Machine-learning estimates, not calculations

| Formula | System | Theory | Result |
|---|---|---|---|
| monoclinic HfO2 | magnesium substituting for hafnium paired with an oxygen interstitial | ML-estimated HSE06 | complex binding energy with E_F at the conduction band's bottom -0.52 eV |
| α-GaN | 1NN complex of one La atom in place of a host Ga atom with a single Ga vacancy | ML-estimated HSE06 | energy gain upon La_Ga(0) + v_Ga(0) → La_Ga–v_Ga(0) 1.31 eV |